ML estimates for possibly hypothetical materials.

Calculations on non-crystalline gallium-germanium-selenium-sulfur (13 at.% Ga, 23 at.% Ge, 28 at.% Se and 36 at.% S) with ML-r2SCAN (remark: a learned potential made the glass) yield a static dielectric constant of 9.5.
Calculations on amorphous Al52Hf41Zr7 oxide with ML-r2SCAN (remark: a learned potential made the glass) yield a static dielectric constant of 14.1.
Calculations on amorphous Ti69Hf31 oxide with ML-r2SCAN (remark: a learned potential made the glass) yield a static dielectric constant of 26.5.
With ML-r2SCAN, we obtain for non-crystalline Zn15In13Sn6.9Si5.7O59.5 (remark: a learned potential made the glass) a static dielectric constant of 13.2.